compound, space group, functional, remark, estimated onset above band gap [eV]
F2Ho2OSe, "P6_3/m, no. 176", ML-r²SCAN shifted to the HSE06 gap, 4f levels left out, 0.161
K2CaGeSe4, I-42m, ML-r²SCAN+rVV10 shifted to the HSE06 gap, -, 0.545
Be2NiSe3, "Cc, no. 9", ML-r²SCAN shifted to the HSE06 gap, -, 0.262
ordered Sr0.75Ca0.25O, "Cmmm, no. 65", ML-r²SCAN+rVV10 shifted to the HSE06 gap, -, 0.185